largely disordered LaTc gate on a-SiO$_{2}$ / ML-r²SCAN (remark: a learned potential made the glass) / rigid work of separation 2.8 J m-2
Co5 O12 Ru2 (C2, no. 5), Co diffusing interstitially, ion charge: 3, path: the easiest / ML-r²SCAN+U on a learned potential's paths / diffusion barrier 1.1 eV
La2CuSiAs (P63/mmc) / ML-r²SCAN / estimated VBM–CBM gap 0.0 eV
monolayer ZrNCl/Sn (101) / ML-r²SCAN+rVV10 / unrelaxed W$_{sep}$ 0.3 J m-2
BO_x-inserted amorphous SiO$_{2}$/HfO$_{2}$ at a cation dose of 10.9×10¹⁴ cm⁻² / ML-r²SCAN (remark: a learned potential made the glass; this method failed a lab check; the HfO2 is largely crystalline) / threshold voltage shift -0.14 V
LaAl0.25Y0.75O3/BiYO3 on CaTiO3(001) / an ML model of a dielectric-dependent hybrid + spin-orbit coupling (remark: this method failed a lab check) / valence band offset ΔE$_{v}$ (positive if lower in BiYO$_{3}$) -1.1 eV
Nb1 Nd1 O4 (P2$_{1}$/c, no. 14) / ML-HSE06 (remark: 4f levels left out) / estimated VBM–CBM gap 4.9 eV
La4 O9 Tl3 (C2/m, no. 12) / ML-r²SCAN / modulus of rigidity 37 GPa
Hf$_{0.58}$Y$_{0.21}$Ge$_{0.21}$O$_{x}$ glass / ML-r²SCAN (remark: a learned potential made the glass) / static dielectric constant 16
Hf$_{0.74}$In$_{0.26}$O$_{x}$ glass / ML-r²SCAN with HSE06's shift (remark: a learned potential made the glass; this method failed a lab check) / estimated E$_{g}$ (Tauc) 4.5 eV
Cs2 Te5(130) surface (Cmcm, no. 63) / ML-r²SCAN / surface formation energy 0.1 J m-2
Y3Au3Bi4 (I-43d), S on Bi's site / ML-HSE06 (remark: further charges may be stable) / E(+/0) - E$_{VBM}$ 0.7 eV
La2 S2 Te1 (Immm, no. 71) / ML-HSE06 / E$_{f}$ -2.2 eV/atom
amorphous As26Sb34Te40 / ML-r²SCAN+D3 (remark: a learned potential made the glass) / estimated band gap E$_{g}$ excluding band-tail states 1.0 eV
Ca2 Ge1 La2 O7 (C2/m, no. 12) / ML-r²SCAN / static dielectric constant κ 18
amorphous Si51La49 oxide / ML-r²SCAN+rVV10 (remark: a learned potential made the glass) / ρ 4.6 g/cc